Estimated by a model fitted to DFT

B2 LiTl(100) on orthorhombic HfSi(001) by ML-predicted r2SCAN+rVV10 -> work of separation 1.84 J/m²
tetragonal BaTe2(101) on cubic BaTe(100) by ML-predicted r2SCAN+rVV10 -> work of separation 0.47 J/m²